Approximate values: calculated results with some random noise added.

The approximate r²SCAN prediction for the 3D migration barrier of In migration by the interstitial mechanism in ZnSe (F-43m, zinc-blende, charge +3) is about 1.64 eV.
[approximate HSE06 + SOC] The n-SBH change for the In-doped a-Ti$_{0.50}$Si$_{0.50}$/Si contact (sample 2, dopant on Si site 4 in plane 4, with 4 Si neighbors) is 0.55 eV.
The predicted unrelaxed work of adhesion for the 1L WSe$_{2}$/Cu(110) interface, using approximate r2SCAN+rVV10, is about 0.81 J/m².
The approximate HSE06 value of the donor level (+1/0) above E$_{v}$ for Be on Si's site next to P on C's site in 4H-SiC (P63mc) is about 0.8 eV.
